Estimated by a model fitted to DFT

rock-salt PaN(111)/paraelectric BaAl<sub>2</sub>O<sub>4</sub>(0001) stack by ML-estimated r2SCAN+rVV10 (remark: this method failed a lab check: work of separation) => work of separation per unit area 1.96 J/m²
Pbca PdSe2(001) on Fm-3m CrN(100) by ML-estimated r2SCAN+rVV10 => work of separation per unit area 0.97 J/m²